Machine-learning estimates, not calculations

Ag(110) [Fm-3m]/V3B2(100) [P4/mbm] junction | ML-r2SCAN+rVV10 | work of separation 2.82 J/m²
I4/mmm NbGa3(112) on Im-3m Nb(110) | ML-r2SCAN+rVV10 | work of separation 3.81 J/m²
AlN(11−20)–TiN(001) interface | ML-r2SCAN+rVV10 (remark: this method failed its lab check) | work of separation 1.43 J/m²
Ti5Te4(110) [I4/m]/TaN(10-10) [P-6m2] junction | ML-r2SCAN+rVV10 | work of separation 1.15 J/m²
NbC(100) [Fm-3m]/TaO2(100) [P42/mnm] junction | ML-r2SCAN+rVV10 | work of separation 0.84 J/m²
WB(110)–Y(0001) interface | ML-r2SCAN+rVV10 (remark: this method has passed no lab check, and failed one on pairs that react) | work of separation 3.57 J/m²
SrPd5(0001) [P6/mmm]/Au(111) [Fm-3m] junction | ML-r2SCAN+rVV10 | work of separation 2.78 J/m²
Sn(100) [I41/amd]/Co2FeGa(100) [Fm-3m] junction | ML-r2SCAN+rVV10 | work of separation 2.92 J/m²
Zr(0001) [P63/mmc]/Cu(110) [Fm-3m] junction | ML-r2SCAN+rVV10 | work of separation 3.57 J/m²
Pd3Sn(100) [Pm-3m]/CdSnAs2(100) [I-42d] junction | ML-r2SCAN+rVV10 (remark: this method failed a lab check: work of separation) | work of separation 2.36 J/m²
I-42d CdSnAs2(100) on I-42m Cu2CdSiTe4(001) | ML-r2SCAN+rVV10 | work of separation 0.55 J/m²
Sc(0001) on MgTiO3(0001) (ilmenite structure) | ML-r2SCAN+rVV10 (remark: this method failed a lab check: a work of adhesion's change between two substrates) | work of separation 2.63 J/m²
Mo3Te4(10-11) [R-3]/Ti2N(110) [P42/mnm] junction | ML-r2SCAN+rVV10 | work of separation 2.46 J/m²
TaSi2(0001) [P6422]/RbSmSe2(0001) [R-3m] junction | ML-r2SCAN+rVV10 (remark: this method failed a lab check: work of separation) | work of separation 0.34 J/m²
P63/mmc C(0001) on R-3m Bi4Se3(0001) | ML-r2SCAN+rVV10 | work of separation 0.32 J/m²
ZrSi(010) [Cmcm]/KHoS2(10-14) [R-3m] junction | ML-r2SCAN+rVV10 (remark: this method failed a lab check: work of separation) | work of separation 0.7 J/m²